Rough figures, taken from calculations and perturbed at random

approximate HSE06 run on monoclinic HfO2, single Lu atom replacing Hf paired with Sn at a site normally held by Hf at nearest-neighbour distance finished: complex binding energy, Lu_Hf(-1) + Sn_Hf(-2) → Lu_Hf–Sn_Hf(-3) = -0.45 eV